Ti2K6O7 (space group P21/c); ML-DFT (r2SCAN); transverse wave speed cT 2.70 km/s
TiH5C2AsO3 (space group Cc); ML-r²SCAN+rVV10; transverse wave speed cT 2.02 km/s
CaRh3Si2 (space group P6mm); ML-DFT (r2SCAN); transverse wave speed cT 3.55 km/s
Y3Nb2N6 (space group I4/mmm); ML-DFT (r2SCAN); transverse wave speed cT 3.86 km/s
PtKSr2O6 (space group P21/c); ML-DFT (r2SCAN); transverse wave speed cT 2.38 km/s
Bi5Rh2O12 (space group C2/m); ML-DFT (r2SCAN); transverse wave speed cT 2.38 km/s
Mo4Nb4Ta3C8 (space group Pc); ML-DFT (r2SCAN); transverse wave speed cT 4.08 km/s
Ca15Te3S8O4 (space group I4/m); ML-r²SCAN+rVV10; transverse wave speed cT 3.46 km/s
potassium sulfide (space group P63/m); ML-r²SCAN+rVV10; transverse wave speed cT 2.27 km/s
MgSc3Ni2B3Rh2 (space group Cmmm); ML-DFT (r2SCAN); transverse wave speed cT 3.73 km/s
Tl2Cd(CO3)2 (space group R-3m); ML-r²SCAN+rVV10; transverse wave speed cT 1.61 km/s
Cs2PbTe2O6 (space group Imm2); ML-DFT (r2SCAN); transverse wave speed cT 1.57 km/s